Estimates for ideal, clean interfaces

[ML-estimated r2SCAN+rVV10] P4/nmm HfSiS(001) on P63/mmc V2AlC(0001): W_sep = 2.81 J/m²
[ML-estimated r2SCAN+rVV10] Pm-3m YPd3(100) on Pm-3m YbHg(100): W_sep = 3.21 J/m²
[ML-estimated r2SCAN+rVV10] MgSe₂(110) (Pa3̄) with a LuRh₂(110) (Fd3̄m) overlayer (remark: this method failed a lab check: work of separation): W_sep = 2.67 J/m²
[ML-estimated r2SCAN+rVV10] BaMg₂Bi₂(101̄1) (P3̄m1) with a TiSi₂(111) (Fddd) overlayer (remark: this method failed a lab check: work of separation): W_sep = 0.96 J/m²
[ML-estimated r2SCAN+rVV10] WB₂(0001) (P6₃/mmc) with a Cu₃Au(111) (Pm3̄m) overlayer: W_sep = 4.01 J/m²
[ML-estimated r2SCAN+rVV10] Sr₃BiN(110) (Pm3̄m) with a Ba₃SnO(110) (Pm3̄m) overlayer (remark: this method failed a lab check: work of separation): W_sep = 1.44 J/m²
[ML-estimated r2SCAN+rVV10] CdTe(100) (F4̄3m) with a TaMoN(001) (P4/nmm) overlayer (remark: this method failed a lab check: work of separation): W_sep = 0.65 J/m²
[ML-estimated r2SCAN+rVV10] BaZnO₂(0001) (P3₁21) with a Sm₂O₂S(0001) (P3̄m1) overlayer: W_sep = 1.07 J/m²